# Neural-network predictions for possibly hypothetical materials (not simulated directly)

Q: What does ML-r²SCAN+rVV10 give for a neutral vacancy on the selenium sublattice in In2SeS4 (space group I4/m) (Se-rich growth conditions)?
A: The defect formation enthalpy ΔH_f is 1.58 eV.

Q: What does ML-r²SCAN+rVV10 give for a neutral Se vacancy in Ca2In2As2Se (space group P63/mmc) (Se-rich)?
A: The defect formation enthalpy ΔH_f is 5.07 eV.

Task: estimate the ML-r²SCAN+rVV10 result for a neutral O vacancy in AlFeO3 (space group R-3c) (O-rich).
Answer: defect formation enthalpy ΔH_f 5.03 eV

Q: What does ML-r²SCAN give for a neutral vacancy on the ruthenium sublattice in LaRu2Al2Ga (space group P4/mmm) (Ru-rich growth conditions)?
A: The defect formation enthalpy ΔH_f is 2.01 eV.

Q: What does ML-r²SCAN+rVV10 give for a neutral Se vacancy in BeAu2SiSe4 (space group I-4) (Se-rich)?
A: The defect formation enthalpy ΔH_f is 1.67 eV.

Q: What does ML-r²SCAN+rVV10 give for a neutral vacancy on the bismuth sublattice in Rb3Bi (space group P63/mmc) (Bi-rich growth conditions)?
A: The defect formation enthalpy ΔH_f is 2.09 eV.

Q: What does ML-r²SCAN give for a neutral vacancy on the oxygen sublattice in PbGe2O6 (space group P42/mnm) (O-rich growth conditions)?
A: The defect formation enthalpy ΔH_f is 1.88 eV.

Q: What does ML-r²SCAN give for a neutral vacancy on the carbon sublattice in CO2 (space group P6222) (C-rich growth conditions)?
A: The defect formation enthalpy ΔH_f is 6.97 eV.

Task: estimate the ML-r²SCAN result for a neutral vacancy on the platinum sublattice in BaPtO3 (space group Pbca) (Pt-rich growth conditions).
Answer: defect formation enthalpy ΔH_f 3.40 eV

Task: estimate the ML-r²SCAN result for a neutral vacancy on the oxygen sublattice in pyrochlore Nd2Sn2O7 (O-rich growth conditions).
Answer: defect formation enthalpy ΔH_f 4.79 eV

Task: estimate the ML-r²SCAN result for a neutral vacancy on the aluminum sublattice in CaAl2InO6 (space group P1) (Al-rich growth conditions).
Answer: defect formation enthalpy ΔH_f 11.28 eV

Task: estimate the ML-r²SCAN result for a neutral vacancy on the vanadium sublattice in ZrV2 (space group Fd-3m) (V-rich growth conditions).
Answer: defect formation enthalpy ΔH_f 2.11 eV

Q: What does ML-r²SCAN give for a neutral vacancy on the antimony sublattice in LiRuZnSb (space group F-43m) (Sb-rich growth conditions)?
A: The defect formation enthalpy ΔH_f is 1.12 eV.

Q: What does ML-r²SCAN give for a neutral Hf vacancy in Sc2Hf3As4 (space group P-3m1) (Hf-rich)?
A: The defect formation enthalpy ΔH_f is 1.59 eV.

Task: estimate the ML-r²SCAN result for a neutral vacancy on the silicon sublattice in Si3C2 (space group I41/amd) (Si-rich growth conditions).
Answer: defect formation enthalpy ΔH_f 2.09 eV

Q: What does ML-r²SCAN give for a neutral N vacancy in Hf6ON2 (space group P-31m) (N-rich)?
A: The defect formation enthalpy ΔH_f is 3.89 eV.

Q: What does ML-r²SCAN+rVV10 give for a neutral Mg vacancy in La3Mg8Al3Cu2 (space group Pmm2) (Mg-rich)?
A: The defect formation enthalpy ΔH_f is 1.04 eV.

Q: What does ML-r²SCAN give for a neutral vacancy on the oxygen sublattice in Al2SiIr2O8 (space group P21/m) (O-rich growth conditions)?
A: The defect formation enthalpy ΔH_f is 4.07 eV.

Q: What does ML-r²SCAN give for a neutral vacancy on the hydrogen sublattice in C7H6N2S (space group P21/m) (H-rich growth conditions)?
A: The defect formation enthalpy ΔH_f is 1.89 eV.

Task: estimate the ML-r²SCAN result for a neutral P vacancy in MgCrP2 (space group R-3m) (P-rich).
Answer: defect formation enthalpy ΔH_f 1.07 eV

Task: estimate the ML-r²SCAN result for a neutral vacancy on the niobium sublattice in Ni2LaNbO6 (space group Fm-3m) (Nb-rich growth conditions).
Answer: defect formation enthalpy ΔH_f 14.10 eV

Task: estimate the ML-r²SCAN+rVV10 result for a neutral S vacancy in Ca5Y3S8 (space group R-3m) (S-rich).
Answer: defect formation enthalpy ΔH_f 5.29 eV

Task: estimate the ML-r²SCAN result for a neutral vacancy on the germanium sublattice in MnGeO3 (space group R3c) (Ge-rich growth conditions).
Answer: defect formation enthalpy ΔH_f 4.46 eV

Task: estimate the ML-r²SCAN result for a neutral vacancy on the antimony sublattice in Y3In3Sb2O14 (space group C2/m) (Sb-rich growth conditions).
Answer: defect formation enthalpy ΔH_f 11.12 eV

Q: What does ML-r²SCAN+rVV10 give for a neutral vacancy on the bromine sublattice in As6O10N10Br2 (space group P21/c) (Br-rich growth conditions)?
A: The defect formation enthalpy ΔH_f is 1.71 eV.

Q: What does ML-r²SCAN give for a neutral vacancy on the lithium sublattice in Li5AsO5 (space group C2/m) (Li-rich growth conditions)?
A: The defect formation enthalpy ΔH_f is 4.30 eV.

Task: estimate the ML-r²SCAN result for a neutral vacancy on the platinum sublattice in Ca5Pt2Te2 (space group Cmce) (Pt-rich growth conditions).
Answer: defect formation enthalpy ΔH_f 2.11 eV

Task: estimate the ML-r²SCAN+U result for a neutral vacancy on the oxygen sublattice in Ni2NbBO6 (space group Pnma) (O-rich growth conditions).
Answer: defect formation enthalpy ΔH_f 5.65 eV

Task: estimate the ML-r²SCAN+U result for a neutral Mn vacancy in MnRuO3 (space group C2/c) (Mn-rich).
Answer: defect formation enthalpy ΔH_f 3.24 eV

Task: estimate the ML-r²SCAN result for a neutral vacancy on the silver sublattice in Ag2FeGeS4 (space group Pmn21) (Ag-rich growth conditions).
Answer: defect formation enthalpy ΔH_f 0.55 eV

Task: estimate the ML-r²SCAN result for a neutral vacancy on the chromium sublattice in Rb2Cr2O7 (space group P-1) (Cr-rich growth conditions).
Answer: defect formation enthalpy ΔH_f 9.07 eV

Task: estimate the ML-r²SCAN result for a neutral vacancy on the oxygen sublattice in SrLa3Al2Ru2O12 (space group P1) (O-rich growth conditions).
Answer: defect formation enthalpy ΔH_f 4.35 eV